Machine-learning estimates, not calculations

formula	space group	case	functional	remark	result
zinc-blende GaAs	-	Cl at a site normally held by As and interstitial Ni side by side	ML-HSE06	shallow levels aren't counted	ε(+2/0) referenced to the valence band edge 0.89 eV
α-Al2O3	-	Ca_Al-K_i pair	estimated HSE06	shallow levels aren't counted	ε(0/-2) − E_V 7.97 eV
diamond cubic Si	Fd-3m	Pt on Si's site next to interstitial Ni	ML-estimated HSE06	shallow levels aren't counted	energy of the +1/0 transition above the valence band top 0.25 eV
4H-SiC	P63mc	Be_Si-Nb_Si complex	surrogate HSE06	shallow levels aren't counted	thermodynamic charge transition level (0/-1) from the valence band 0.55 eV
zinc-blende SiGe	F-43m	V_Ge-Fe_i complex, an ordered alloy	ML-estimated HSE06	shallow levels aren't counted	+1/0 level relative to the VBM 0.11 eV
wurtzite AlN	-	As on N's site next to Ti on Al's site	ML-predicted HSE06	shallow levels aren't counted	transition level above valence band (+2/+1) 0.54 eV
α-quartz SiO2	-	O monovacancy as a nearest neighbour of the Sc-on-Si substitution	ML-HSE06	shallow levels aren't counted	energy of the +1/-1 transition above the valence band top 4.2 eV
rutile SnO2	-	nearest-neighbor pair of Ni on the Sn site and Al on the Sn site	surrogate HSE06	shallow levels aren't counted	E(0/-1) − E_VBM 1.03 eV
ferroelectric orthorhombic HfO2	-	Ta substituting for Hf and W substituting for Hf side by side	surrogate HSE06	shallow levels aren't counted	transition level above valence band (+2/+1) 3.32 eV